At the ML-DFT (r2SCAN) level, the H2 O8 Sr1 Te2(10-1) surface (space group P21/c, monoclinic) shows a VBM depth below vacuum of 7.34 eV.

At the ML-DFT (r2SCAN) level, the Cd1 N2 Zr1(10-14) surface (space group R-3m, rhombohedral) shows a VBM depth below vacuum of 4.18 eV.